A fitted model's guesses for materials that may not exist (not first-principles results).

1. monolayer PbI2 on PdTe2: ML-r2SCAN+rVV10 unrelaxed work of separation 0.20 J/m²